Estimated by a model fitted to DFT

[ML-estimated r2SCAN+rVV10] La(111) on top of LaScO₃(001) (remark: this method failed a lab check: a work of adhesion's change between two substrates): interfacial work of separation = 1.4 J m⁻²
[ML-estimated r2SCAN+rVV10] P4₂/mnm RuO₂(100) with a P6₃/mmc Co(0001) overlayer: interfacial work of separation = 3 J m⁻²
[ML-estimated r2SCAN+rVV10] Fm-3m Ni(111) on P63/mmc TaS2(0001): interfacial work of separation = 2.1 J m⁻²
[ML-estimated r2SCAN+rVV10] P3̄m1 MgO₂H₂(0001) with a Fm3̄m TaN(100) overlayer (remark: this method failed a lab check: work of separation): interfacial work of separation = 0.5 J m⁻²
[ML-estimated r2SCAN+rVV10] Fm3̄m KH(110) with a R3̄m PtCoO₂(011̄2) overlayer (remark: this method failed a lab check: work of separation): interfacial work of separation = 1.3 J m⁻²
[ML-estimated r2SCAN+rVV10] Fd3̄m Ge(100) with an I4/mmm Pt₂Si(112) overlayer (remark: this method failed a lab check: work of separation): interfacial work of separation = 2.5 J m⁻²
[ML-estimated r2SCAN+rVV10] Pnma Ca₂Sn(001) with a R3̄m RbLaO₂(101̄4) overlayer: interfacial work of separation = 0.7 J m⁻²
[ML-estimated r2SCAN+rVV10] Be(0001) on top of TiSi(210) (remark: this method has passed no lab check, and failed one on pairs that react): interfacial work of separation = 2.7 J m⁻²